* Mg5CuSe4 (P4/mmm): ML-r2SCAN plasma frequency 3.38 eV